Please note that all values here are machine-learned estimates of the indicated method's results, not actual calculations or measurements. Some random noise has been added.

As for Ir(111) on MgWO4(010) (wolframite structure) with N at an areal density of 10.9 nm^-2 between them (remark: this method failed a lab check: a work of adhesion's change between two substrates), the separation energy per unit area (after relaxation, impurity kept on the side that minimizes the energy) with ML-estimated r2SCAN+rVV10 comes out at 0.4 J/m2.
For the stepwise interstitial binding energy for a single InV defect in Ge (Fd-3m) after capturing an interstitial Ti atom (remark: all defects neutral), the ML-estimated HSE06 value is 2.3 eV.
The short answer is that the ML-estimated HSE06 pair binding energy (neutral charge states, negative if unbound) for Sb at a site normally held by S as a nearest neighbour of one W atom in place of a host Zn atom in zinc-blende ZnS is 3.7 eV.
The ML-estimated HSE06 value of the pair binding energy (energy of the isolated neutral defects minus that of the neutral pair) for a single Bi atom replacing S in the first coordination shell of an added Ni atom on top of the layer in monolayer WS2 is about 1.69 eV.
If ML-estimated r2SCAN is used for the Be(0001)/B-ended NbB2(0001) (aluminium diboride structure) interface with N at a coverage of 1/2 ML (remark: not checked against measurements), the resulting relaxed work of separation is 0.0 J/m2.
For Be on the Si sublattice at the SiGe(110) face beneath a layer of Ba (remark: an idealized interface), the segregation energy at the ML-estimated r2SCAN level of theory is -1.1 eV.
ML-estimated HSE06 puts the pair binding energy (neutral charge states, negative if unbound) for SiO2 containing the Au_i defect and the Se_O substitutional defect as nearest neighbours at about 0.2 eV.
In ML-estimated HSE06, the binding energy (separated minus paired, all defects neutral) associated with one O atom in an interstitial position with Br on the F sublattice as its nearest neighbour in CaF2 (Fm-3m) is 0.92 eV.
ML-estimated HSE06 puts the defect binding energy (pair and separate parts all uncharged, positive means bound) for Ti at an interstitial site immediately neighbouring Sr on the Al sublattice in wurtzite AlN at about 5.0 eV.
Here the complex binding energy (sum of the two neutral formation energies minus that of the neutral pair) for La at a site normally held by Si directly beside an extra Mn atom between lattice sites in Si is given by ML-estimated HSE06 as 2.46 eV.
Within ML-estimated r2SCAN, the segregation energy (best interface site versus semiconductor bulk, negative values favour pile-up) for the Ga_Si substitutional defect at the interface between Sc5Si3 and Si(111) (remark: an idealized interface) comes to -0.60 eV.
The ML-estimated HSE06 number for the binding energy (separated minus paired, all defects neutral) of the nearest-neighbour pair of the Ru_Si substitutional defect and the Br_Ge substitutional defect in SiGe is about 2.1 eV.
The ML-estimated HSE06 interstitial detachment energy (cost of moving the added interstitial far from the cluster, all species neutral) for the defect in germanium made by adding a single Ni interstitial to a dopant-vacancy complex of composition P3V is 3.4 eV.
The interstitial trapping energy (energy before capture minus energy after, neutral charge states throughout) obtained with ML-estimated HSE06 for germanium containing a single S interstitial attached to the vacancy-dopant cluster Si3V is 3.48 eV.
